Approximate values from a learned model for real and hypothetical materials (not calculations).

When CaPd (P63/mmc) is calculated with ML-r2SCAN, the predicted band gap is 0.00 eV. We ran ML-r2SCAN on PtGaSn (F-43m) and found that its predicted band gap is 0.00 eV. When Mg2Cu2Co (Immm) is calculated with ML-r2SCAN, the predicted band gap is 0.00 eV. When tetragonal La₂Co₃Si₅ (P4mm) is calculated with ML-PBEsol, the predicted band gap is 0.00 eV. When Mg3Zr4Sc13Ni8 (Pnn2) is calculated with ML-r2SCAN, the predicted band gap is 0.00 eV. We ran ML-r2SCAN on K2TlLuO4 (I-4) and found that its predicted band gap is 1.88 eV. We ran ML-r2SCAN on cubic Na₃ThCoNiH₁₂ (F4̄3m) and found that its predicted band gap is 1.57 eV. When orthorhombic Y₂Si (Pnma) is calculated with ML-r²SCAN+rVV10, the predicted band gap is 0.00 eV. When orthorhombic MgNi₆Zn₆ (Immm) is calculated with ML-r2SCAN, the predicted band gap is 0.00 eV. When tetragonal La₂NiSn₈ (P4/mmm) is calculated with ML-r2SCAN, the predicted band gap is 0.00 eV. We ran ML-r2SCAN on monoclinic Y₆Hf₉Ga₉Cu₄ (C2/m) and found that its predicted band gap is 0.00 eV. When monoclinic Sr₆Se₂Bi (P2₁/c) is calculated with ML-r²SCAN+rVV10, the predicted band gap is 0.00 eV.